Estimated by a model fitted to DFT

We ran estimated r2SCAN+rVV10 on tetragonal CoPt(001)/tetragonal BiOBr(001) (remark: this method failed a lab check: work of separation) and found that its interface separation energy is 0.77 J m⁻².
We ran estimated r2SCAN+rVV10 on Fm-3m BaSe(100) on F-43m BAs(100) and found that its interface separation energy is 0.92 J m⁻².
We ran estimated r2SCAN+rVV10 on Im-3m Nb(100) on Fddd RuAl2(111) (remark: this method failed a lab check: work of separation) and found that its interface separation energy is 3.77 J m⁻².
We ran estimated r2SCAN+rVV10 on Pm-3m YPt3(100) on P-62m TaN(11-20) and found that its interface separation energy is 2.67 J m⁻².
We ran estimated r2SCAN+rVV10 on cubic V3Sn(111)/cubic K2PdCl6(111) (remark: this method failed a lab check: work of separation) and found that its interface separation energy is 2.25 J m⁻².
When tetragonal TaMoN(001)/orthorhombic Ca2Si(100) is calculated with estimated r2SCAN+rVV10 (remark: this method failed a lab check: work of separation), the interface separation energy is 0.91 J m⁻².
When I4/mmm HfH2(112) on Fm-3m PbF2(111) is calculated with estimated r2SCAN+rVV10 (remark: this method failed a lab check: work of separation), the interface separation energy is 1.22 J m⁻².
We ran estimated r2SCAN+rVV10 on α-Ti3AlC2(0001)/t-ZrO2(001) (remark: this method failed a lab check: work of separation) and found that its interface separation energy is 3.2 J m⁻².
When tetragonal TlSe(100)/rhombohedral KLaTe2(0001) is calculated with estimated r2SCAN+rVV10, the interface separation energy is 0.28 J m⁻².
We ran estimated r2SCAN+rVV10 on Fd-3m TiW(111) [bcc (111)] on Pm-3m CoGa(110) and found that its interface separation energy is 3.78 J m⁻².
We ran estimated r2SCAN+rVV10 on P-6m2 NbN(10-11) on Im-3m Na(100) and found that its interface separation energy is 1.08 J m⁻².
We ran estimated r2SCAN+rVV10 on cubic ScAl3(100)/monoclinic Ba2ZnO3(001) (remark: this method failed a lab check: work of separation) and found that its interface separation energy is 1.3 J m⁻².
We ran estimated r2SCAN+rVV10 on P63/mmc Ru(10-10) on R-3c Ni3C(10-14) and found that its interface separation energy is 4.5 J m⁻².
We ran estimated r2SCAN+rVV10 on tetragonal TiGa3(112)/polar orthorhombic ZrO2(110) (remark: this method failed a lab check: work of separation) and found that its interface separation energy is 1.54 J m⁻².
When tetragonal PtS(100)/tetragonal KN3(100) is calculated with estimated r2SCAN+rVV10, the interface separation energy is 0.6 J m⁻².
We ran estimated r2SCAN+rVV10 on trigonal Ta2C(0001)/cubic Fe4N(100) and found that its interface separation energy is 5.3 J m⁻².
When monoclinic Ca3V2O8(100)/tetragonal KAgO(110) is calculated with estimated r2SCAN+rVV10, the interface separation energy is 0.8 J m⁻².
We ran estimated r2SCAN+rVV10 on a Ce(001)/YF3(010) stack (remark: this method failed a lab check: a work of adhesion's change between two substrates) and found that its work of interfacial separation per unit area is 0.76 J m⁻².
We ran estimated r2SCAN+rVV10 on F-43m InAs(100) on I4/mcm TlInSe2(211) and found that its interface separation energy is 0.65 J m⁻².
When cubic YH2(111)/monoclinic NbTe2(20-1) is calculated with estimated r2SCAN+rVV10, the interface separation energy is 1.53 J m⁻².
When R-3m Ba2PCl(10-14) on R-3m RbLaSe2(10-14) is calculated with estimated r2SCAN+rVV10, the interface separation energy is 0.99 J m⁻².
We ran estimated r2SCAN+rVV10 on trigonal Ti2O(0001)/body-centered cubic Ra(110) and found that its interface separation energy is 1.74 J m⁻².
We ran estimated r2SCAN+rVV10 on cubic NiAl(110)/cubic GaAs(110) (remark: this method failed a lab check: work of separation) and found that its interface separation energy is 1.46 J m⁻².
We ran estimated r2SCAN+rVV10 on hexagonal Hf(0001)/face-centered cubic Pd(111) and found that its interface separation energy is 5.46 J m⁻².